Rough figures, taken from calculations and perturbed at random

monoclinic HfO2, Hf-site Ca neighboring Hf-site Ca; approximate HSE06 (remark: the host may rearrange around Ca_Hf–Ca_Hf(-1); the host may rearrange around Ca_Hf–Ca_Hf(-2)); (−/2−) level relative to the valence band maximum 1.42 eV